Compound  Space group  Case  Functional  Remark  Result
Mg$_{x}$Zn$_{1-x}$O (x = 0.125)/Mg$_{x}$Zn$_{1-x}$O (x = 0.375) heterojunction on GaN(0001)  -  -  ML-HSE06 + spin-orbit coupling  this method failed a lab check  hole barrier from the first layer into the second 0.3 eV
SmOF (samarium oxyfluoride)  P4/nmm  substitutional Mg on the Sm site, defect formation energy minimized over growth conditions  ML-r²SCAN with HSE06 band edges  further charges may be stable  formation energy with Fermi level in mid gap 0.4 eV
NaNbO$_{3}$/Sr$_{x}$Pb$_{1-x}$TiO$_{3}$ (x = 0.5) heterojunction on KTa$_{0.5}$Sb$_{0.5}$O$_{3}$(001)  -  -  an ML model of a dielectric-dependent hybrid + spin-orbit coupling  this method failed a lab check  hole barrier from the first layer into the second -0.9 eV
Sr$_{2}$Ge$_{3}$O$_{8}$  C2/m, monoclinic  (110)-oriented surface  ML-r2SCAN  -  surface energy 0.7 J/m2
crystalline Fe$_{3}$Ir gate on a-HfO$_{2}$, with 7 interfacial O atoms per nm²  -  -  ML-r2SCAN  a learned potential made the glass  unrelaxed work of separation 2.3 J/m²
film of VNi$_{2}$Ga on Si (111)  -  -  ML-r²SCAN with HSE06 band edges  this method failed a lab check  electron barrier 0.4 eV
MgBiIrO$_{6}$  P312, trigonal  -  ML-r2SCAN  without LO-TO splitting  top optical phonon 666 cm-1
Zn$_{10}$Ti$_{6}$F  I-42m, tetragonal  -  ML-r2SCAN  -  plasma frequency 1.9 eV
Dy$_{9}$Se$_{8}$Br$_{11}$  Imm2, orthorhombic  -  ML-r²SCAN+rVV10  -  bulk modulus 34 GPa
RbPa$_{3}$O$_{8}$  P-3m1, trigonal  -  ML-r²SCAN+rVV10  -  hole mass 2.1 m_e
BeO (11−20) covered by Sr (001)  -  -  ML-r²SCAN+rVV10 with HSE06 band edges  -  electron barrier 3.4 eV
Cs$_{2}$CaH$_{4}$  I4/mmm, tetragonal  (001)-oriented surface  ML-r²SCAN+rVV10  -  ionization energy 3.8 eV
Cu1 La3 Se7 Sn1  P6_3, no. 173  nitrogen dopant on a selenium site (NSe)  ML-DD-RSH-CAM  further charges may be stable  transition level above valence band (0/-1) 0.9 eV
Ag$_{2}$In  Pnma, orthorhombic  pair of In_Ag and Ag_In antisite defects, charge: 0  ML-r2SCAN  -  energy to exchange two nearby atoms 0.5 eV
cubic InSb (110) on top of tetragonal AgAlS$_{2}$ (101)  -  -  ML-r²SCAN+rVV10 with HSE06 band edges  -  valence offset (film less substrate) 1.6 eV
Na$_{6}$PtS$_{5}$  C2/m, monoclinic  -  ML-r²SCAN+rVV10  without LO-TO splitting  top optical phonon 330 cm-1